Throughout this document, values are a machine-learned model's estimates of what the named functional would produce, not calculations or measurements. Some random noise has been added.

Here the binding energy (separated minus paired, all defects neutral) for substitutional Sr directly beside Zn substituting for Ge in Ge is given by estimated HSE06 as 1.5 eV.
At the estimated HSE06 level, the total association energy (energy released when the vacancy and all dopants come together, all species neutral) for a cluster of one Mg and one Bi substituted next to a vacancy in Ge (Fd-3m) is 3.2 eV.
The short answer is that the estimated HSE06 interstitial-to-cluster binding energy for the Hf_i defect attached to a single SbV defect in germanium (remark: all defects neutral) is 3.19 eV.
The estimated HSE06 data give the total neutral-cluster binding energy for the Al3SiV cluster in germanium as about 1.30 eV.
In the case of an extra vanadium atom between lattice sites held at a vacancy whose nearest neighbours include two Sb in germanium, the neutral-interstitial binding energy from estimated HSE06 is 2.0 eV.
Here the total binding energy (fully separated minus clustered, neutral charge states throughout) for the vacancy-centred SeBe2V cluster in Ge is given by estimated HSE06 as about 3.5 eV.
The estimated HSE06 number for the interstitial trapping energy of the complex formed when a single Ni interstitial joins a vacancy with four Ge on neighbouring lattice sites in silicon (remark: all defects neutral) is about 2.9 eV.
For the neutral complex binding energy of an interstitial Zn atom immediately neighbouring a substitutional Hf atom in Ge (Fd-3m), estimated HSE06 yields 1.4 eV.
